However they are worded, all statements below give machine-learned estimates of the named method's results, not calculations or measurements. Some random noise has been added.

The table lists the surrogate HSE06 binding energy (separated minus paired, all defects neutral) for a pair of adjacent defects in litharge-type SnO comprising one Na atom in an interstitial position and one Ta atom in an interstitial position as about 0.4 eV.
We report the surrogate r2SCAN segregation energy (energy change on moving the dopant from inside the semiconductor to its most stable interface site) for Pt at an interstitial site at the interface that Si(111) forms with TaN (remark: an idealized interface) as about -0.99 eV.
Property: defect binding energy (pair and separate parts all uncharged, positive means bound); system: the Ca-on-Ge substitution and substitutional Re on the Ge site on neighbouring sites in Ge; surrogate HSE06 value: about 1.8 eV.
Using surrogate r2SCAN, we find that the interfacial dopant segregation energy for an interstitial Pd atom at the junction of Hf2Cu and SiGe(110) (remark: an idealized interface) is -1.4 eV.
